a-SiO$_{2}$/(Ga,Tm)O$_{x}$/a-HfO$_{2}$ (Ga:Tm = 50:50 in the interlayer); ML-DFT-r2SCAN (remark: a learned potential made the glass; this method failed a lab check; the HfO2 is largely crystalline); threshold voltage shift ΔV$_{th}$ -0.078 V
a-SiO$_{2}$/(Mg,Ta)O$_{x}$/a-HfO$_{2}$ (Mg:Ta = 75:25 in the interlayer); ML-DFT-r2SCAN (remark: a learned potential made the glass; this method failed a lab check; the HfO2 is largely crystalline); threshold voltage shift ΔV$_{th}$ -0.256 V
amorphous SiO2/HfO2 with an oxide layer of 75% Dy and 25% W; ML-DFT-r2SCAN (remark: a learned potential made the glass; this method failed a lab check; the HfO2 is largely crystalline); threshold voltage shift ΔV$_{th}$ -0.265 V
a-SiO$_{2}$/(Ba,Cs)O$_{x}$/a-HfO$_{2}$ (Ba:Cs = 50:50 in the interlayer); ML-DFT-r2SCAN (remark: a learned potential made the glass; this method failed a lab check; the HfO2 is largely crystalline); threshold voltage shift ΔV$_{th}$ -1.845 V